crystal & space group & functional & remark & result \\
\hline
PdLi₂Sb₂ & P6₃/mmc, #194 & ML-r2SCAN+rVV10 & - & estimated band-gap energy 0.0 eV \\
PtGa₂ & Fm3̄m, #225 & ML-DFT (r2SCAN) & - & compression modulus 130 GPa \\
Sr₂MnN₃ & P6̄, #174 & ML-DFT (r2SCAN) & - & formation enthalpy -0.9 eV per atom \\
Ba₃FeMoO₇ & I4mm, #107 & ML-PBEsol+U, on the structure from r2SCAN+U & - & high-frequency relative permittivity 5.7 \\
AgFe(HfO₃)₂ & R3̄, #148 & ML-r2SCAN+U and HSE06 & - & high-frequency relative permittivity 4.4 \\
BaS₂O₆F₂ & P2₁/c, #14 & ML-hybrid DFT (HSE06) & - & high-frequency relative permittivity 2.2 \\
InSiO₃ & R3̄, #148 & ML-r2SCAN, without spin-orbit coupling, over all directions & - & electron effective mass m* 0.5 m_0 \\
interface of CdSe with CdS₀.₇₅Se₀.₁₂₅Te₀.₁₂₅, pseudomorphic on InAs(001) & - & ML-HSE06+SOC & this method failed a lab check & VBM of the first layer relative to the second layer 0.0 eV \\